{"compound": "Sn2GePbC2", "space_group": "P63/mmc", "method": "ML-r2SCAN", "r2SCAN plasma frequency [eV]": 5.32}
{"compound": "tetragonal HfZrZnP₂Rh₅", "space_group": "P4/mbm", "method": "ML-r2SCAN", "plasma frequency [eV]": 3.72}
{"compound": "ZrPd6Zn", "space_group": "P4/mmm", "method": "ML-r2SCAN", "plasma frequency [eV]": 4.13}
{"compound": "orthorhombic Ir₆Zn₅Si", "space_group": "Immm", "method": "ML-r2SCAN", "plasma frequency [eV]": 6.72}
{"compound": "LaY3Ir12", "space_group": "P6/mmm", "method": "ML-r2SCAN", "plasma frequency [eV]": 3.24}
{"compound": "Pd12PtCu3", "space_group": "P4/mmm", "method": "ML-r2SCAN, from the Fermi surface", "⟨ω_p⟩ [eV]": 5.13}
{"compound": "monoclinic Th₇Mg₂Mn₂Al₂₁", "space_group": "Pc", "method": "ML-r2SCAN", "plasma frequency [eV]": 1.98}
{"compound": "orthorhombic NbV₆Ta₅", "space_group": "Cmmm", "method": "ML-r2SCAN", "plasma frequency [eV]": 4.69}
{"compound": "orthorhombic LaFeNi", "space_group": "Imma", "method": "ML-r2SCAN", "plasma frequency [eV]": 2.83}
{"compound": "TiCo5Pd2", "space_group": "F-43m", "method": "ML-r2SCAN", "plasma frequency [eV]": 3.71}
{"compound": "hexagonal SrYAg₂Au₈", "space_group": "P6̄m2", "method": "ML-r2SCAN", "plasma frequency [eV]": 4.91}
{"compound": "tetragonal Ca₂Pd₃AuSn₄", "space_group": "P4̄m2", "method": "ML-r2SCAN", "plasma frequency [eV]": 5.25}